Estimated by a model fitted to DFT

[surrogate r2SCAN+rVV10] orthorhombic Ag₃Sn (001)/tetragonal SnO₂ (101) interface (remark: this method failed a lab check: work of separation): work of separation per unit area = 1.13 J/m^2